Crystal, Space group, System, Functional, Result
trigonal BaZnSnF6, "P3, No. 143", temperature: 300 K, ML-r²SCAN, lattice thermal conductivity without isotope scattering 0.9 W/m-K
triclinic TlInP2Se6, "P-1, No. 2", -, ML-r2SCAN+rVV10, r2SCAN-BTE orientationally averaged lattice thermal conductivity at 300 K in the isotopically pure limit 0.5 W/m-K